Estimates from a network trained on simulations for possibly hypothetical materials (not calculations):

| Formula | Space group | System | Theory | Remark | Result |
|---|---|---|---|---|---|
| amorphous Ta62Ge25La7Hf6 oxide | - | - | ML-r2SCAN+rVV10 | a learned potential made the glass | formation energy -2.82 eV/atom |
| tetragonal LaZnIn3 | I4mm | (001) surface | ML-r2SCAN | - | surface energy 0.81 J/m² |